# Estimates from a network trained on simulations for materials that may not exist (not first-principles results)

We ran ML-HSE06 + spin-orbit coupling on the In0.75Al0.25As0.75Sb0.25–Hg0.3125Cd0.6875S0.625Se0.375 heterointerface, coherently strained to (110)-oriented Cd0.9375Mg0.0625S and found that its estimated first layer's gap is 0.58 eV.
We ran ML-r2SCAN meta-GGA on BiCo6Ac12 (#204) and found that its log moment slope with log volume is 3.73.
When Fe2Cr3V3 (#47) is calculated with ML-r2SCAN meta-GGA, the interband ε2 (1 eV) is 28.7.
We ran ML-HSE06 hybrid DFT on N on O's site in CsAgO (I4/mmm) (remark: further charges may be stable) and found that its transition level below conduction band (0/-1) is 0.32 eV.
We ran ML-r2SCAN meta-GGA on LaSiIn3 (#131) and found that its volume is 25.7 Å³/atom.
We ran ML-r2SCAN meta-GGA on ScBe13 (Fm-3c) and found that its wavelength (dip in reflectance) is 491 nm.
When a Zn (0001) coating on TiO2 (110) (rutile structure) is calculated with ML-r2SCAN+rVV10, the spacing is 2.17 Å.
We ran ML-r2SCAN+rVV10 on C14H7F4NO (#2) (calculated at 300 K) and found that its lattice thermal diffusivity is 1.01 mm²/s.
We ran ML-r2SCAN+rVV10 and r2SCAN on SnZnAg2OS3 (#8) and found that its largest longitudinal e is 0.50 C/m².
We ran ML-r2SCAN+U+rVV10 on CrTlGeF6 (#149) and found that its hole mass (in the ab plane) is 4.1 m_e.
When Ca2Ti5Al3Ir5Rh (P4mm) is calculated with ML-r2SCAN meta-GGA, the highest plasma frequency is 2.65 eV.
When ZrCIn2 (#123) is calculated with ML-r2SCAN meta-GGA, the rms Fermi velocity is 7.21 ×10⁵ m/s.